Q: What does ML-r2SCAN with HSE06 band edges give for tin incorporated on the antimony sublattice in Mg2GaSbN4 [Pmn21] (remark: further charges may be stable)?
A: The (0/-) thermodynamic transition level above the valence band edge is 0.86 eV.